{"compound": "KCu3Zr2S6", "space_group": "P63/mcm", "system": "(11-22) surface", "method": "ML-DFT (r2SCAN)", "ionization energy [eV]": 4.8}
{"compound": "CaHo2S4", "space_group": "#62", "system": "S monovacancy", "method": "ML-hybrid DFT (HSE06)", "remark": "further charges may be stable; 4f levels left out", "transition level above valence band (0/-1) [eV]": 2.9}